According to ML-DFT-r2SCAN, Sc2Mg3CuAu2 in P-4m2 has an interband ε2 (0.75 eV) of 50.9.
According to ML-DFT-r2SCAN, Sr6Fe2Sb in Immm has an interband ε2 (0.75 eV) of 21.1.
At the ML-r²SCAN+rVV10 level, SrIn2Ir6Pt2Au4 in P31m shows an interband ε2 (0.75 eV) of 54.
According to ML-DFT-r2SCAN, Ca2La2Ni3 in R-3m has an interband ε2 (0.75 eV) of 43.1.
According to ML-DFT-r2SCAN, TbNi4As in Cmmm has an interband ε2 (0.75 eV) of 55.
According to ML-DFT-r2SCAN, Fe4SiAs3 in P63/mmc has an interband ε2 (0.75 eV) of 42.3.
According to ML-DFT-r2SCAN, Pr2Ni6P3 in P-62m has an interband ε2 (0.75 eV) of 44.2.
According to ML-DFT-r2SCAN, ZrCuPd6 in P4/mmm has an interband ε2 (0.75 eV) of 42.8.
According to ML-DFT-r2SCAN, MgNiAl3 in P4/mmm has an interband ε2 (0.75 eV) of 51.1.
At the ML-DFT-r2SCAN level, Ca2Pd2SiAs in P-6m2 shows an interband ε2 (0.75 eV) of 9.2.
According to ML-DFT-r2SCAN, Ca4GaAs3 in I4/mcm has an interband ε2 (0.75 eV) of 2.99.
According to ML-DFT-r2SCAN, Sc5Ir4Ni in P4/mmm has an interband ε2 (0.75 eV) of 70.
According to ML-DFT-r2SCAN, SbY3Pt4 in I4/mmm has an interband ε2 (0.75 eV) of 43.3.
At the ML-DFT-r2SCAN level, Ni5Pt3 in Immm shows an interband ε2 (0.75 eV) of 56.
According to ML-r²SCAN+rVV10, Cd2GaSb2 in P-3m1 has an interband ε2 (0.75 eV) of 15.1.
At the ML-DFT-r2SCAN level, La3Au2PdSn3 in P-62m shows an interband ε2 (0.75 eV) of 35.4.